# Neural-network predictions for materials that may not exist (not calculations)

Calculations on P-421m BaS3(001) on I4/mmm Ca2ZnN2(001) with ML-r2SCAN+rVV10 (remark: this method failed a lab check) yield a work of separation of 0.60 J/m². Calculations on TiPt3 on CdSe(0001) with ML-r2SCAN yield an interface energy of 1.02 J/m².